All results below come from a machine-learned surrogate that estimates what the named method would give; none is a calculation or measurement. Some random noise has been added.

Our surrogate HSE06 estimate of the total binding energy for a vacancy whose nearest neighbours include one As and two Zn in germanium (remark: all defects neutral) is 3.6 eV.
For Cu at an interstitial site paired with a vacant lattice site at nearest-neighbour distance in silicon, the binding energy (energy released when two neutral defects form a neutral pair) expected from surrogate HSE06 is 3.2 eV.
We consider one Fe atom in place of a host Si atom with one O atom in place of a host Ge atom as its nearest neighbour in SiGe, ordered as zinc blende (the real alloy is random), for which the surrogate HSE06 defect-pair binding energy (all species neutral, positive for attraction) is 1.9 eV.
For a system consisting of the Sc_Si substitutional defect and an extra S atom between lattice sites side by side in SiGe, the surrogate HSE06 pair binding strength (energy by which the neutral pair lies below its separate neutral constituents) is 2.0 eV.
For SiGe, ordered as zinc blende (the real alloy is random) with the S_Ge substitutional defect sitting right next to Al occupying one Si site, surrogate HSE06 gives the binding energy (drop in energy from two distant neutral defects to one neutral pair) as about 2.0 eV.
The binding energy (energy released when two neutral defects form a neutral pair) obtained with surrogate HSE06 for a single As atom replacing Si as a nearest neighbour of Cu occupying one Si site in silicon is about 1.5 eV.
